# Output of a DFT surrogate for possibly hypothetical materials (not first-principles results)

CuScO2(10-10)/TiO2(100) [P42/mnm] junction; ML-r²SCAN+rVV10; interfacial dipole energy -0.9 eV